Output of a DFT surrogate.

compound & space group & method & result \\
\hline
triclinic Cu$_{3}$ZrO$_{5}$ & P1 & ML-HSE06+D3 & maximum local magnetic moment 0.7 μ_B \\
SrPbS4 & P4/nbm & ML-r²SCAN shifted to the HSE06 gap & optical birefringence (λ → ∞) 0.18 \\